Surrogate-model predictions

With estimated r2SCAN+rVV10, we obtain for a film of NbRu(101) [P4/mmm] on Ba$_{2}$ZrO$_{4}$(001) [I4/mmm] (remark: this method failed a lab check: work of separation) a work per unit area to separate the interface into two free surfaces of 1.62 J m⁻².

Calculations on La(001) on B-terminated ReB$_{2}$(0001) (rhenium diboride structure) with estimated r2SCAN+rVV10 (remark: this method has passed no lab check, and failed one on pairs that react) yield a reversible work per unit area to separate the interface into two free surfaces of 3.46 J m⁻².

Calculations on Ce(111) on BaWO4(001) (scheelite structure) with estimated r2SCAN+rVV10 (remark: this method failed a lab check: a work of adhesion's change between two substrates) yield a reversible work per unit area to separate the interface into two free surfaces of 1.17 J m⁻².

With estimated r2SCAN+rVV10, we obtain for a film of CaNb$_{2}$O$_{6}$(100) [Pbcn] on Mg$_{2}$GeO$_{4}$(111) [Fd-3m] a work per unit area to separate the interface into two free surfaces of 2.42 J m⁻².

Calculations on a film of SnSb$_{2}$Te$_{4}$(0001) [R-3m] on CaAgAs(10-10) [P-62m] with estimated r2SCAN+rVV10 yield a work per unit area to separate the interface into two free surfaces of 0.82 J m⁻².

With estimated r2SCAN+rVV10, we obtain for a film of Te$_{2}$SO$_{7}$(010) [Pmn2$_{1}$] on CaMg$_{2}$Sb$_{2}$(10-11) [P-3m1] a work per unit area to separate the interface into two free surfaces of 0.35 J m⁻².

With estimated r2SCAN+rVV10, we obtain for a film of Ni(110) [Fm-3m] on TiTe$_{2}$(0001) [P-3m1] a work per unit area to separate the interface into two free surfaces of 1.73 J m⁻².

With estimated r2SCAN+rVV10, we obtain for Fm-3m Co(100) on Pcca BiGaO3(001) (remark: this method failed a lab check: work of separation) a work per unit area to separate the interface into two free surfaces of 1.32 J m⁻².

With estimated r2SCAN+rVV10, we obtain for Na(110) on Mo$_{5}$Si$_{3}$(101) (W5Si3 structure) (remark: this method has passed no lab check, and failed one on pairs that react) a reversible work per unit area to separate the interface into two free surfaces of 1.52 J m⁻².

With estimated r2SCAN+rVV10, we obtain for a film of Pd$_{3}$Sn(111) [Pm-3m] on LaZn$_{5}$(11-21) [P6/mmm] a work per unit area to separate the interface into two free surfaces of 2.69 J m⁻².

Calculations on Pd(111) on WB(110) (α-MoB structure) with estimated r2SCAN+rVV10 (remark: this method has passed no lab check, and failed one on pairs that react) yield a reversible work per unit area to separate the interface into two free surfaces of 3.98 J m⁻².

Calculations on I4/mcm TiSb2(112) on P6/mmm NdGa2(0001) with estimated r2SCAN+rVV10 yield a work per unit area to separate the interface into two free surfaces of 2.34 J m⁻².

With estimated r2SCAN+rVV10, we obtain for a film of ZrGe$_{2}$(010) [Cmcm] on NiSi(011) [Pnma] a work per unit area to separate the interface into two free surfaces of 2.72 J m⁻².

With estimated r2SCAN+rVV10, we obtain for Im-3m V(100) on Pnnm CuSe2(001) a work per unit area to separate the interface into two free surfaces of 4.25 J m⁻².

With estimated r2SCAN+rVV10, we obtain for Pm-3m PaIr3(100) on Pbam Bi2Al4O9(001) (remark: this method failed a lab check: work of separation) a work per unit area to separate the interface into two free surfaces of 1.93 J m⁻².

Calculations on a film of SrHg(111) [Pm-3m] on MgAl$_{2}$O$_{4}$(111) [Fd-3m] with estimated r2SCAN+rVV10 (remark: this method failed a lab check: work of separation) yield a work per unit area to separate the interface into two free surfaces of 2.59 J m⁻².

With estimated r2SCAN+rVV10, we obtain for a film of Ti$_{3}$Al(0001) [P6$_{3}$/mmc] on TaN(10-10) [P-62m] a work per unit area to separate the interface into two free surfaces of 5.79 J m⁻².

With estimated r2SCAN+rVV10, we obtain for Fddd TiSi2(010) on P-3m1 Ta2C(0001) a work per unit area to separate the interface into two free surfaces of 4.41 J m⁻².

Calculations on P42/mnm RuO2(110) on Pm-3m CsBr(110) with estimated r2SCAN+rVV10 (remark: this method failed a lab check: work of separation) yield a work per unit area to separate the interface into two free surfaces of 0.59 J m⁻².

Calculations on Fm-3m Co2MnAl(110) on P6/mmm YGa2(10-11) with estimated r2SCAN+rVV10 yield a work per unit area to separate the interface into two free surfaces of 2.88 J m⁻².

With estimated r2SCAN+rVV10, we obtain for P63/mmc Re(0001) on Pnma SrCaSi(001) (remark: this method failed a lab check: work of separation) a work per unit area to separate the interface into two free surfaces of 2.43 J m⁻².

With estimated r2SCAN+rVV10, we obtain for a film of MgIn$_{2}$S$_{4}$(100) [Fd-3m] on LaN(100) [Fm-3m] a work per unit area to separate the interface into two free surfaces of 0.76 J m⁻².

With estimated r2SCAN+rVV10, we obtain for Fm-3m LaTe(100) on R-3m Bi(01-12) a work per unit area to separate the interface into two free surfaces of 1.29 J m⁻².

With estimated r2SCAN+rVV10, we obtain for a film of Rb$_{2}$PtC$_{2}$(10-10) [P-3m1] on WO$_{3}$(001) [P4/nmm] a work per unit area to separate the interface into two free surfaces of 0.83 J m⁻².

Calculations on a film of Ti$_{5}$Te$_{4}$(110) [I4/m] on MoO$_{3}$(100) [Pnma] with estimated r2SCAN+rVV10 (remark: this method failed a lab check: work of separation) yield a work per unit area to separate the interface into two free surfaces of 0.97 J m⁻².

With estimated r2SCAN+rVV10, we obtain for a film of PdSi(011) [Pnma] on TiSb$_{2}$(101) [I4/mcm] a work per unit area to separate the interface into two free surfaces of 1.69 J m⁻².

Calculations on a film of ZrRh$_{3}$(111) [Pm-3m] on Cu$_{2}$CdSnS$_{4}$(103) [I-42m] with estimated r2SCAN+rVV10 (remark: this method failed a lab check: work of separation) yield a work per unit area to separate the interface into two free surfaces of 2.63 J m⁻².

Calculations on a film of Zr$_{2}$Se(010) [Pnnm] on Pt$_{2}$Si(112) [I4/mmm] with estimated r2SCAN+rVV10 yield a work per unit area to separate the interface into two free surfaces of 3.13 J m⁻².

Calculations on a film of Pd$_{3}$S(110) [Cmcm] on MoB$_{2}$(10-11) [R-3m] with estimated r2SCAN+rVV10 yield a work per unit area to separate the interface into two free surfaces of 3.58 J m⁻².

With estimated r2SCAN+rVV10, we obtain for Pa-3 PtAs2(110) on Imma NiFe2O4(100) [spinel (110)] a work per unit area to separate the interface into two free surfaces of 1.45 J m⁻².

With estimated r2SCAN+rVV10, we obtain for Re(0001) on ScN(001) (rock salt structure) (remark: this method failed its lab check) a reversible work per unit area to separate the interface into two free surfaces of 2.06 J m⁻².

Calculations on a film of TaB$_{2}$(10-12) [P6/mmm] on PdCu$_{3}$(110) [Pm-3m] with estimated r2SCAN+rVV10 yield a work per unit area to separate the interface into two free surfaces of 3.86 J m⁻².